Estimates, from a fitted model

For each compound: ML-estimated elastic constant c33 [GPa]; ML-estimated energy of formation [eV/atom]; ML-estimated volume per atom [Å³ per atom]
Mg0.98Co0.02O2H2 is 49.0 -1.89 8.2
Mg0.056Zr0.056Al0.8702Ga0.0178N is 330 -1.60 10.8
CdGa3I11 is 21.1 -0.62 41
Zn0.9Au0.1 is 132 -0.11 15.1
Ba0.6Ni0.4F2 is 99 -3.42 14.6
CoF14Li4Pt2 is 77 -2.26 11.0
Li2MnHgO3 is 173 -1.68 12.0
PrMn2B2C is 257 -0.46 11.7
Sc0.1Fe0.9N is 332 -0.36 10.0
CeAl3V33Si2Ag2 is 262 -0.15 14.5
Rb2TcH6 is 27.3 -0.20 16.7
Cs6YbGa2F15 is 49.4 -3.28 20
Ti0.8Zr0.2Ge2 is 293 -0.52 16.3
Ce2B6Ge3Se4O31 is 95 -1.98 13.2
CdBrF (P4/nmm) is 43.0 -1.74 20
ScN6 is 61 0.05 14.0
Mn3Bi is 135 0.02 17.5
CeB2 is 274 -0.70 12.8
nickel metasilicate is 266 -2.38 10.1
PS4 is 25.0 -0.17 25
copper diiodide is 27.1 -0.23 32
Co0.7Ni0.3 is 372 -0.03 11.0
F2 is 11.0 -0.22 15.2
Al6O is 158 -0.58 17.4